Estimated by a model fitted to DFT

crystal  space group  system  method  result
As1 Ga1  -  complex of the arsenic self-interstitial and vanadium in an interstitial position  ML-predicted HSE06  binding energy (positive if they attract) (As_i(0) + vanadium_i(+1) → As_i–vanadium_i(+1)) 1.22 eV
4H-SiC  -  nearest-neighbour pair of F occupying one C site and the Cr_i defect  ML-HSE06  binding energy (positive if they attract) (F_C(+1) + Cr_i(+1) → F_C–Cr_i(+2)) 0.87 eV
monoclinic ZrO2  -  Hf on the Zr site paired with Te in place of one O atom  ML-HSE06  charge-conserving binding energy for Hf_Zr(0) + Te_O(-2) → Hf_Zr–Te_O(-2) 0.26 eV
bulk hexagonal BN  -  Sc on the B sublattice as a nearest neighbour of substitutional P on the B site  surrogate HSE06  complex binding energy, P_B(-1) + Sc_B(0) → P_B–Sc_B(-1) 1.26 eV
α-Al2O3  -  nearest-neighbour configuration of the Si_Al substitutional defect and Sn occupying one Al site  ML-estimated HSE06  charge-conserving binding energy for Si_Al(-1) + Sn_Al(-1) → Si_Al–Sn_Al(-2) 1 eV
B1 MgO  -  1NN complex of substitutional Y on the Mg site with an interstitial Na atom  estimated HSE06  pair binding energy for a Fermi level at the conduction band's bottom 0.49 eV
β-Si3N4  -  extra, interstitial oxygen atom beside lithium substituting for silicon  surrogate HSE06  binding energy at E_F = mid-gap 0.2 eV
diamond cubic Si  Fd-3m  Cl_Si-Fe_i pair  ML-estimated HSE06  reaction energy gain for Cl_Si(+1) + Fe_i(+1) → Cl_Si–Fe_i(+2) 0.72 eV
alpha-quartz GeO2  P3121  complex of Sc replacing a Ge atom and a V_O vacancy  ML-predicted HSE06  binding energy for Sc_Ge(-1) + v_O(0) → Sc_Ge–v_O(-1) 0.04 eV
wurtzite GaN  P63mc  Si on Ga's site next to Y on Ga's site  ML-HSE06  neutral complex dissociation energy 0.14 eV
2H-AlN  -  interstitial Cr paired with a N interstitial  ML-predicted HSE06  binding energy (positive if they attract) (Fermi level at the valence band's top) -1.21 eV
zircon, ZrSiO4  -  Cu on the Si sublattice adjacent to the Sc_Si substitutional defect  ML-HSE06  energy gain upon Cu_Si(-1) + Sc_Si(-1) → Cu_Si–Sc_Si(-2) 0.05 eV
bixbyite Y2O3  -  Hf substituting for Y paired with Mg replacing an Y atom  ML-predicted HSE06  binding energy (positive if they attract) (Hf_Y(+1) + Mg_Y(0) → Hf_Y–Mg_Y(+1)) 0.17 eV
wurtzite ZnO  -  complex of an extra F atom between lattice sites and substitutional Mo on the Zn site at nearest-neighbour separation  ML-HSE06  binding energy (positive if they attract) (Mo_Zn(+3) + F_i(-1) → Mo_Zn–F_i(+2)) 1.66 eV
InGaZnO4  P2/m  nearest-neighbour pair of Sr occupying one Zn site and the Lu-on-Ga substitution, an ordered alloy  ML-estimated HSE06  binding energy (positive if they attract) (Lu_Ga(0) + Sr_Zn(+1) → Lu_Ga–Sr_Zn(+1)) 0.12 eV
2H-WSe2  P63/mmc  substitutional Ti on the W site in the first coordination shell of a single Ti atom replacing W  ML-estimated HSE06  pair binding energy (Ti_W(0) + Ti_W(0) → Ti_W–Ti_W(0)) 0.11 eV